Estimates, from a fitted model

For each compound: ML-estimated forbidden gap [eV]; ML-estimated total thermal conductivity [W m⁻¹ K⁻¹]
Ba3PN: 1.10 1.06
Ga0.01TeSn0.99: 0.24 3.48
Cd0.94Al0.06O: 2.74 5.2
K2CaTa2O7: 3.97 2.13
Ge0.83Sn0.17O2: 4.31 21.7
TeSn0.44Ge0.56: 0.44 0.97
Sr2.5La0.37Ge0.63Sb2.5Se8: 1.09 0.447
K2NaAsS4: 3.04 1.09
Ge7Ga0.09Si8.91: 1.00 35.1
Ba6In2SnSe11: 2.07 0.57
Li4SmSbO6: 4.72 2.04
Cs2Sn0.97Sb0.03I5.95: 1.26 0.415
Cd6Ga2SnPtSe13: 1.54 0.89
Zn0.26Ni0.74Ga2O4: 3.92 5.6
In0.12Ga0.88P: 2.24 21.5
dysprosium(III) hydride: 2.55 6.5
Fe0.95Nd0.05AgSe2: 0.33 2.01
K4S3Pb: 2.18 1.20
BaSn0.91Fe0.09O3: 2.85 5.7
Nd4Ca3PBO9: 2.99 1.68
Ba4GaAgSe6: 2.31 0.65
Lu10Se14O: 2.10 1.66
CsZn0.22Sn0.78I3: 1.50 0.298
Yb4Ti(SeO)4 (space group No. 12): 0.81 1.35